- SrC2O6 (space group #193): ML-r²SCAN cv at 298 K 0.68 J g⁻¹ K⁻¹
- TaCr3Ag2S8 (space group #189): ML-r²SCAN elastic tensor component C13 49 GPa
- hexagonal AlN(11-20)/ferroelectric orthorhombic ZrO2(210) interface: ML-r²SCAN+rVV10 interface dipole barrier 0.4 eV
- Ni2MgTeO6 (space group #15): ML-HSE predicted lowest direct energy gap with spin–orbit effects 3.5 eV
- Sn2Pd3Ba2 (space group #12): ML-r²SCAN density of states at the Fermi level with spin-orbit coupling 0.41 per eV per atom
- MgNiSn2 (space group P4/mmm): ML-r²SCAN ε″ (interband, 5 eV) 6.5
- Ga2Ta3LaP4 (space group #47): ML-r²SCAN atomisation energy per atom 5.5 eV/atom
- TiV2SbN (space group Cmcm): ML-r²SCAN longitudinal wave velocity 5.7 km s⁻¹
- Co3V2ScAs2O16 (space group #26): ML-r²SCAN+U predicted dE_g/d ln V 0.4 eV
- NiPbOF6 (space group R-3): ML-r²SCAN+rVV10 valence-band density-of-states effective mass 11 m_e
- Ba2Ca4BeCd2O9 (space group P1): ML-r²SCAN maximum longitudinal piezoelectric stress coefficient 0.9 C m⁻²
- Ti6Bi2Te3As3Pd6 (space group #187): ML-r²SCAN DOS(EF) 0.49 per eV per atom